Compound & Space group & Theory & Electron effective mass [electron masses] \\
\hline
spinel ZnY$_{2}$Se$_{4}$ & - & ML-r2SCAN+rVV10 & 0.199 \\
Sr$_{3}$BaSb$_{2}$O & No. 107 & ML-r2SCAN+rVV10 & 0.258 \\
Mo$_{3}$Co$_{2}$Zn$_{2}$O$_{10}$ & No. 176 & ML-r2SCAN+U & 7.2 \\
Sn$_{6}$Ca$_{3}$Sr$_{6}$S$_{7}$O$_{14}$ & No. 2 & ML-r2SCAN+rVV10 & 0.40 \\